# Values estimated by a neural network for known or invented materials

orthorhombic GaMg₅Sn₆ in Cmmm, orthorhombic was studied in ML-DFT-r2SCAN, where its √⟨v_F²⟩ equals 11.9 ×10⁵ m/s.
Within ML-DFT-r2SCAN, orthorhombic PtRu₅Ta₆ in Immm, orthorhombic is found to have a √⟨v_F²⟩ of 4.11 ×10⁵ m/s.